Estimated by a model fitted to DFT

## A-type lanthana, Sr_La–Re_La center
surrogate HSE results
binding energy (positive if they attract) (Re_La(-1) + Sr_La(-1) → Re_La–Sr_La(-2)): 0.03 eV

## baddeleyite-type hafnia, Mnᵢ–V_Hf center
estimated HSE results
binding energy (positive if they attract) (Fermi level at the host's own trapped hole's level): 1.78 eV

## rhombohedral aluminum oxide (Al₂O₃) [R3̄c], oxygen-vacancy-assisted migration of oxygen-site tellurium, corundum, 2+ charge state
ML-HSE results
migration barrier: 3.92 eV

## α-quartz silicon dioxide, Beᵢ–Ga_Si center
ML-estimated HSE results
binding energy (positive if they attract) (between neutral defects): 4.52 eV

## CaF2 [Fm-3m], Be on Ca's site next to Sr on Ca's site
estimated HSE results
binding energy (positive if they attract) (Be_Ca(-1) + Sr_Ca(0) → Be_Ca–Sr_Ca(-1)): 0.29 eV

## alpha-gallium(III) nitride, Hᵢ–Re_Ga center
ML-predicted HSE results
remark: shallow levels aren't counted
transition level above valence band (+4/+3): 0.09 eV

## monoclinic zirconium dioxide [P2₁/c], Liᵢ–Al_Zr center
surrogate HSE results
binding energy (positive if they attract) (between neutral defects): 5.15 eV

## diamond (carbon), Be_C–Be_C center
estimated HSE results
remark: shallow levels aren't counted
transition level above valence band (+1/0): 0.2 eV

## tetragonal hafnium orthosilicate (HfSiO₄) [I4₁/amd], Ta_Hf–Sc_Si center
ML-predicted HSE results
binding energy (positive if they attract) (between neutral defects): 4.75 eV

## hexagonal silicon carbide (SiC) [P6₃mc], carbon-vacancy-assisted migration of carbon-site cobalt, 4H, 1- charge state
estimated r²SCAN results
migration barrier: 4.13 eV

## Y2O3 [Ia-3], B migration by the interstitial mechanism, bixbyite, charge +3
ML-r²SCAN results
migration barrier: 2.04 eV

## zinc-blende SiGe [F-43m], Pd on Si's site next to Sb on Si's site, an ordered alloy
estimated HSE results
binding energy (positive if they attract) (Pd_Si(-2) + Sb_Si(+1) → Pd_Si–Sb_Si(-1)): 0.5 eV

## monoclinic gallium(III) oxide (Ga₂O₃) [C2/m], Yᵢ migration, β-phase, 3+ charge state
ML-r²SCAN results
migration barrier: 1.09 eV

## hexagonal tungsten diselenide (WSe₂) [P6₃/mmc], interstitial vanadium diffusion, bulk 2H, 2+ charge state
surrogate r²SCAN results
migration barrier: 1.47 eV

## InGaZnO4 [P2/m], Br on O's site next to a vacancy of In, an ordered alloy
ML-estimated HSE results
remark: shallow levels aren't counted
transition level above valence band (+1/0): 1.14 eV

## bixbyite In2O3 [Ia-3], N on O's site next to Sr on In's site
estimated HSE results
binding energy (positive if they attract) (Fermi level at the conduction band's bottom): -0.85 eV

## 3C-gallium(III) phosphide, Fᵢ–Ti_Ga center
ML-estimated HSE results
remark: shallow levels aren't counted
transition level above valence band (0/-1): 1.42 eV

## zinc-blende ZnS [F4̄3m], Si_S–C_Zn center
ML-estimated HSE results
remark: shallow levels aren't counted
transition level below conduction band (0/-2): 0.82 eV

## wurtzite ZnO [P63mc], Sr on Zn's site next to interstitial vanadium (V, which isn't a vacancy)
ML-estimated HSE results
binding energy (positive if they attract) (Fermi level at the conduction band's bottom): 0.16 eV

## diamond-cubic germanium [Fd3̄m], Te_Ge–Lu_Ge center
ML-HSE results
binding energy (positive if they attract) (between neutral defects): 1.78 eV

## tetragonal zirconium orthosilicate (ZrSiO₄) [I4₁/amd], Geᵢ migration, zircon-type, 4+ charge state
ML-estimated r²SCAN results
migration barrier: 1.03 eV

## cubic scandia, Ti_Sc–Ca_Sc center
estimated HSE results
binding energy (positive if they attract) (Ca_Sc(-1) + Ti_Sc(+1) → Ca_Sc–Ti_Sc(0)): 0.41 eV

## wurtzite AlN [P63mc], Nb on Al's site next to Si on Al's site
ML-estimated HSE results
remark: shallow levels aren't counted
transition level above valence band (0/-1): 4.97 eV

## orthorhombic titanium disilicide (TiSi₂) [Fddd], titanium-vacancy-assisted migration of titanium-site arsenic, C54
estimated r²SCAN results
migration barrier: 3.64 eV

## MgO [Fm-3m], Ge on Mg's site next to Zr on Mg's site
ML-estimated HSE results
remark: shallow levels aren't counted
transition level above valence band (-1/-2): 6.11 eV

## monoclinic ordered Hf₀.₅Zr₀.₅O₂ [Pc], Nᵢ–Al_Zr center, alloy in an ordered configuration
surrogate HSE results
remark: shallow levels aren't counted
transition level above valence band (0/-1): 2.96 eV

## rutile stannic oxide [P4₂/mnm], Hf_Sn–Be_Sn center
ML-predicted HSE results
binding energy (positive if they attract) (Fermi level at mid-gap): 0.44 eV

## cubic copper(I) oxide (Cu₂O) [Pn3̄m], Pdᵢ migration, cuprite, 3+ charge state
ML-HSE results
migration barrier: 0.84 eV

## cubic indium(III) phosphide (InP) [F4̄3m], Kᵢ migration, zinc-blende, 1+ charge state
ML-predicted HSE results
migration barrier: 1.23 eV

## c-silicon, Ti_Si–B_Si center
ML-estimated HSE results
binding energy (positive if they attract) (between neutral defects): 0.15 eV

## tungstenite (tungsten disulphide) [P6₃/mmc], In_W–Ag_W center
estimated HSE results
binding energy (positive if they attract) (Ag_W(0) + In_W(-1) → Ag_W–In_W(-1)): 0.37 eV

## BAs [F-43m], Ba migration by the vacancy mechanism, zinc-blende, on B's site, paired with a vacancy of B, charge +2
estimated r²SCAN results
migration barrier: 3.85 eV